ML-hybrid DFT (HSE06) predicts that WCa6Se2O15 (space group P2_1, monoclinic) has an estimated band gap of 4.1 eV.

ML-hybrid DFT (HSE06) gives CsBa2F5 (space group I4/mcm) a formation energy of -3.6 eV per atom.

ML-r²SCAN, without spin-orbit coupling, over all directions gives SnScCuSe2S (space group Imm2, orthorhombic) an electron effective mass of 0.6 electron masses.

ML-DFT (r2SCAN) predicts that the (10-10) surface of La2GeSe (space group P63/mmc) has an adsorption energy of O by r2SCAN of -1.8 eV.